Surrogate-model predictions

| crystal | space group | system | method | result |
|---|---|---|---|---|
| wurtzite gallium nitride | No. 186 | complex of substitutional As on the N site and substitutional I on the N site (As_N–I_N) | estimated HSE06 | Eb for neutral pair from neutral constituents (positive if bound) 0.18 eV |
| alpha-quartz SiO2 | P3221 | F on O's site next to interstitial Cu | estimated HSE06 | Eb for (F_O-Cuᵢ)•• formed from F_O• + Cuᵢ• (positive if bound) -1.06 eV |
| monoclinic hafnium oxide | - | complex of substitutional In on the Hf site and a Be interstitial (In_Hf–Beᵢ) | ML-predicted HSE06 | Eb for (In_Hf-Beᵢ)′ formed from In_Hf′ + Beᵢ× (positive if bound) 0.26 eV |
| c-indium oxide | - | complex of substitutional As on the In site and substitutional Ti on the In site (As_In–Ti_In) | ML-estimated HSE06 | Eb for (As_In-Ti_In)• formed from As_In× + Ti_In• (positive if bound) 0.24 eV |
| 4H-silicon carbide | No. 186 | complex of substitutional F on the Si site and substitutional Ge on the Si site (F_Si–Ge_Si) | ML-estimated HSE06 | Eb for (F_Si-Ge_Si)•• formed from F_Si•• + Ge_Si× (positive if bound) 0.14 eV |
| diamond cubic silicon | - | complex of a substitutional Al impurity and a substitutional Ga impurity (Al_Si–Ga_Si) | surrogate HSE06 | Eb for neutral pair from neutral constituents (positive if bound) 0.6 eV |
| h-boron nitride | No. 194 | complex of substitutional Sc on the B site and substitutional Ti on the B site (Sc_B–Ti_B) | ML-predicted HSE06 | Eb for EF at midgap (positive if bound) 0.55 eV |
| monoclinic zirconia | - | complex of substitutional Fe on the Zr site and a Na interstitial (Fe_Zr–Naᵢ) | ML-predicted HSE06 | Eb for neutral pair from neutral constituents (positive if bound) 4.52 eV |
| wurtzite aluminum nitride | No. 186 | complex of substitutional Cl on the N site and substitutional Mn on the Al site (Cl_N–Mn_Al) | surrogate HSE06 | Eb for (Cl_N-Mn_Al)• formed from Cl_N•• + Mn_Al′ (positive if bound) 1.72 eV |